* KMgF3 (100) on Ca3BiN (110): ML-r2SCAN+rVV10 (remark: this method failed a lab check) work of separation 1.02 J/m²
* La3Sc5S12 (C2/m, monoclinic), (100) slab, from the bulk band edges: ML-r²SCAN ionization potential 5.40 eV
* V8Co4Pd3 (I4/mmm, tetragonal): ML-r²SCAN formation energy -0.12 eV/atom
* monolayer BiOCl on Ti(11-20): ML-r2SCAN+rVV10 unrelaxed work of separation 4.32 J/m²